Estimates for ideal, clean interfaces

Compound; Method; Remark; Interfacial work of separation [J m⁻²]
P213 PdGa(110) on Pm-3m LuPd(100); ML-r2SCAN+rVV10; -; 3.41
MgPd(111)/zinc-blende BN(110) stack; ML-r2SCAN+rVV10; this method failed a lab check: work of separation; 1.52
Li(110)/FeNi₃(111) stack; ML-r2SCAN+rVV10; -; 2.31
TaO₂(100)/HoTl(100) stack; ML-r2SCAN+rVV10; -; 2.44
Ti₅Si₄(100)/CuScS₂(112̄0) stack; ML-r2SCAN+rVV10; this method failed a lab check: work of separation; 2.07
body-centered cubic W(110)/Ta(111) stack; ML-r2SCAN+rVV10; -; 5.31
NbB(010)/NbO(100) stack; ML-r2SCAN+rVV10; -; 4.12
P-62m TaN(10-10) on P63/mmc Ti3Al(20-21); ML-r2SCAN+rVV10; -; 5.25
ZnGa₂O₄(100)/cubic CdS(100) stack; ML-r2SCAN+rVV10; -; 2.02
Na₂Se(110)/orthorhombic CaSnO₃(100) stack; ML-r2SCAN+rVV10; -; 0.72
P4/mmm TiAl(110) on Pnma PbCl2(100); ML-r2SCAN+rVV10; this method failed a lab check: work of separation; 1.08
Ga(010) on a Mo₂N(101) (anti-anatase structure) substrate; ML-r2SCAN+rVV10; this method has passed no lab check, and failed one on pairs that react; 2.7
ZnP₂(001)/ScTaO₄(010) stack; ML-r2SCAN+rVV10; -; 1.03
R-3 Pd20Te7(11-20) on Cmcm SrSn(010); ML-r2SCAN+rVV10; -; 1.5
NdScO₃(001)/Cu₃TaSe₄(110) stack; ML-r2SCAN+rVV10; -; 1.03
Mo(100)/LaRh₂(100) stack; ML-r2SCAN+rVV10; -; 4.12
Pd(111) on a LaGaO₃(100) (orthorhombic perovskite structure) substrate; ML-r2SCAN+rVV10; this method failed a lab check: a work of adhesion's change between two substrates; 1.42
ZrB₁₂(100)/NbC(100) stack; ML-r2SCAN+rVV10; -; 3.28
FePd(101)/SrAgP(101̄2) stack; ML-r2SCAN+rVV10; this method failed a lab check: work of separation; 2.05
Fd-3m MgAl2O4(110) on Pnma CaZrO3(001); ML-r2SCAN+rVV10; -; 2.51
Fm-3m ThSe(100) on P43212 Y2Ge2O7(001); ML-r2SCAN+rVV10; this method failed a lab check: work of separation; 1.68
Re(0001)/ZnCN₂(110) stack; ML-r2SCAN+rVV10; this method failed a lab check: work of separation; 1.25
GaSb(111)B/SnSb₂Te₄(0001) stack; ML-r2SCAN+rVV10; -; 0.44
P63/mmc Mo2GaC(0001) on F-43m AlP(110); ML-r2SCAN+rVV10; this method failed a lab check: work of separation; 3.27